Approximate values: calculated results with some random noise added.

In the case of diffusion of interstitial Si in GaAs (+2 charge state), the migration barrier in all three dimensions from approximate HSE06 is 1.50 eV.
Using approximate HSE06, we find that the E_bind for neutral pair from neutral constituents (energy released on pairing) for B on Be's site next to interstitial H in wurtzite BeO (P63mc) is 4.5 eV.
The conduction-band offset (ZnS0.6875Te0.3125 minus ZnSe) for the junction between ZnSe and ZnTe0.3125S0.6875, pseudomorphic on ZnSe(001), according to approximate HSE06 + SOC, is 0.2 eV.
The approximate HSE06 functional places the metastable acceptor level (0/−1) below Ec for Si on La's site next to Y on La's site in hexagonal La2O3 (P-3m1) (remark: Si_La–Y_La(-1) has rearranged away from the named sites; the host may rearrange around Si_La–Y_La(-1)) at 0.77 eV.
